Estimates for ideal, clean interfaces

I4/mcm W5Si3(101) on C2/c Nb2O5(100) by estimated r2SCAN+rVV10 (remark: this method failed a lab check: work of separation) => work of separation 2.11 J/m²
Pd7Se2(001)/KSmS2(10-14) junction by estimated r2SCAN+rVV10 (remark: this method failed a lab check: work of separation) => work of separation 1.02 J/m²